Compound  Symmetry  Case  Theory  Ionisation energy [eV]
Mn(SbO4)F  P-1  (10-1) surface, from the bulk band edges  ML-HSE06  9.0
orthorhombic baria (BaO)  Pbcm, orthorhombic  (100)-oriented surface, from the bulk band edges  ML-HSE06  3.6
monoclinic Mg6SeS5  C2/m, monoclinic  (111)-oriented surface, from the bulk band edges  ML-r2SCAN  5.6
orthorhombic magnesium germanium nitride (MgGeN2)  Pmc2_1, orthorhombic  (010)-oriented surface, from the bulk band edges  ML-r2SCAN  4.9
monoclinic PaFr2F7  C2/c, monoclinic  (10-1)-oriented surface, from the bulk band edges  ML-HSE06  8.7
monoclinic Mo2V2Ca2Ba3O15  C2/m, monoclinic  (021)-oriented surface, from the bulk band edges  ML-HSE06  5.4
Ca2Zr3O8  C2/m  (100) surface, from the bulk band edges  ML-HSE06  5.3
monoclinic Ra2SrP2O8  C2/m, monoclinic  (100)-oriented surface, from the bulk band edges  ML-HSE06  6.4
Li2VO3  Cmcm  (100) surface, from the bulk band edges  ML-HSE06  5.1
triclinic SrNaP3O9  P-1, triclinic  (010)-oriented surface, from the bulk band edges  ML-HSE06  9.2
orthorhombic LaNb2S10  P2_12_12, orthorhombic  (111)-oriented surface, from the bulk band edges  ML-r2SCAN+rVV10  5.1
rhombohedral zinc metagermanate (ZnGeO3)  R-3, rhombohedral  (10-14)-oriented surface, from the bulk band edges  ML-r2SCAN  8.1